Estimated by a model fitted to DFT

Calculations on a Lu–Cd defect pair (LuHf–CdHf) in m-hafnia with surrogate HSE06 hybrid DFT (remark: shallow levels aren't counted) yield a donor ionization energy (+1/0) of 5.39 eV.